Mg3Ta3IrPd (space group No. 200) / ML-r²SCAN / R(650 nm): 61.1 %
Y2TlS (space group No. 63) / ML-r²SCAN / R(650 nm): 52.1 %
Ca4Zn7Ni15Ir (space group No. 46) / ML-r²SCAN / R(650 nm): 63.3 %
Ca3Sn4Bi4 (space group No. 71) / ML-r2SCAN+rVV10 / R(650 nm): 61.0 %